* amorphous Se50La35Al15 oxide: ML-hybrid DFT (HSE06) (remark: a learned potential made the glass) estimated band gap Eg including band-tail states 4.75 eV
* trigonal Zr3Si2Pd2S12 (P-3m1): ML-HSE06+D3 total (electronic + ionic) dielectric constant 11.6
* trigonal KNaLiBaInTe3 (P3m1): ML-DFT (r2SCAN) estimated E_gap 1.61 eV
* tetragonal La5BiGe2 (I4/mcm): ML-DFT (r2SCAN) plasma frequency 1.63 eV
* Ca2EuGe2 (I4/mmm), (112) surface: ML-DFT (r2SCAN) r²SCAN ΔE_ads(H) -0.73 eV
* amorphous 32.5B2O3–45SiO2–22.5ZrO2 (mol%): ML-r2SCAN+rVV10 (remark: a learned potential made the glass) formation energy per atom (E_form) -2.86 eV atom⁻¹
* In0.625Ga0.375As/Zn0.5Mg0.5Se0.625Te0.375 on In0.6875Ga0.3125P(110): ML-HSE06 + spin-orbit coupling (remark: this method failed a lab check) Ev(In0.625Ga0.375As) - Ev(Zn0.5Mg0.5Se0.625Te0.375) 0.81 eV
* Na3PdRh3S8 (R-3m), at 300 K: ML-DFT (r2SCAN) lattice thermal conductivity κ_pure of isotopically pure material 6.4 W/(m·K)